Formula	Theory	Remark	Schottky barrier to the conduction band [eV]
PdCu on AlN(10-10)	ML-r2SCAN with HSE06 band edges	this method failed a lab check	3.34
Ni3Sn4 deposited on AlGaN2(0001)	ML-r2SCAN with HSE06 band edges	this method failed a lab check	1.71